Q: What does ML-r²SCAN+rVV10 give for AlYSrOxNy glass (Al:Y:Sr = 81:16:3, O:N = 70:30) (remark: a learned potential made the glass)?
A: The formation energy is -2.7 eV/atom.

Q: What does ML-r2SCAN give for glassy Ni41Si8Zr51 (remark: a learned potential made the glass)?
A: The formation energy is -0.4 eV/atom.

Q: What does ML-r2SCAN give for glassy Cu83Y17 (remark: a learned potential made the glass)?
A: The formation energy is -0.1 eV/atom.

Task: estimate the ML-r²SCAN+rVV10 result for amorphous Al71Si29 oxynitride with 78% N (remark: a learned potential made the glass).
Answer: formation energy -1.7 eV/atom

Q: What does ML-r²SCAN+rVV10 give for Ta0.61Pb0.39O1.915 glass (remark: a learned potential made the glass)?
A: The formation energy is -2.6 eV/atom.

Task: estimate the ML-r²SCAN+rVV10 result for amorphous Te78B19Mg3 oxide (remark: a learned potential made the glass).
Answer: formation energy -1.3 eV/atom

Task: estimate the ML-r²SCAN+rVV10 result for Si0.53Ba0.25Ti0.22O1.75 glass (remark: a learned potential made the glass).
Answer: formation energy -3.2 eV/atom

Task: estimate the ML-r2SCAN result for amorphous Ni77Ba9P14 (remark: a learned potential made the glass).
Answer: formation energy -0.2 eV/atom

Q: What does ML-r²SCAN+rVV10 give for Se67Te33 glass (remark: a learned potential made the glass)?
A: The formation energy is 0.1 eV/atom.

Q: What does ML-r²SCAN+rVV10 give for Al0.77Ca0.17Ta0.06O1.475 glass (remark: a learned potential made the glass)?
A: The formation energy is -3.3 eV/atom.

Q: What does ML-r2SCAN give for Al65B20N15 glass (remark: a learned potential made the glass)?
A: The formation energy is -0.2 eV/atom.

Task: estimate the ML-r²SCAN+rVV10 result for Ge61P6S26Si7 glass (remark: a learned potential made the glass).
Answer: formation energy 0.0 eV/atom

Q: What does ML-r²SCAN+rVV10 give for Te0.74Hf0.26O2 glass (remark: a learned potential made the glass)?
A: The formation energy is -1.8 eV/atom.

Q: What does ML-r²SCAN+rVV10 give for amorphous Nb41La33Si26 oxide (remark: a learned potential made the glass)?
A: The formation energy is -3.2 eV/atom.

Task: estimate the ML-r²SCAN+rVV10 result for As8Sb62Te30 glass (remark: a learned potential made the glass).
Answer: formation energy 0.1 eV/atom

Task: estimate the ML-r2SCAN result for glassy Al14Co74P12 (remark: a learned potential made the glass).
Answer: formation energy -0.1 eV/atom

Task: estimate the ML-r²SCAN+rVV10 result for amorphous B64Fe27Si9 oxynitride with 18% N (remark: a learned potential made the glass).
Answer: formation energy -2.1 eV/atom

Task: estimate the ML-r²SCAN+rVV10 result for glassy Al86Zr14 (2.528 g/cc) (remark: a learned potential made the glass).
Answer: formation energy 0.0 eV/atom

Q: What does ML-r2SCAN give for glassy B7Co69Hf24 (remark: a learned potential made the glass)?
A: The formation energy is -0.1 eV/atom.

Task: estimate the ML-r²SCAN+rVV10 result for Ga0.8Al0.2O1.5 glass (remark: a learned potential made the glass).
Answer: formation energy -2.2 eV/atom

Task: estimate the ML-r²SCAN+rVV10 result for amorphous Hf80Y20 oxynitride with 81% N (remark: a learned potential made the glass).
Answer: formation energy -2.1 eV/atom

Task: estimate the ML-r²SCAN+rVV10 result for N0.67Si0.24C0.09 glass (2.818 g/cc) (remark: a learned potential made the glass).
Answer: formation energy -0.7 eV/atom

Task: estimate the ML-r²SCAN+rVV10 result for Nb0.84Mg0.16O2.26 glass (remark: a learned potential made the glass).
Answer: formation energy -2.9 eV/atom

Task: estimate the ML-r²SCAN+rVV10 result for Hf0.75Nb0.17Al0.08O2.045 glass (remark: a learned potential made the glass).
Answer: formation energy -3.5 eV/atom